formula & functional & shortest distance across the interface [Å] \\
\hline
R-3m KPrO2(0001) on P63/mmc GaS(0001) & ML-r2SCAN+rVV10 & 3.35 \\
Fm-3m lanthanum monosulfide (100) deposited on Fd-3m lanthanum hafnate (110) & ML-r2SCAN+rVV10 & 2.33 \\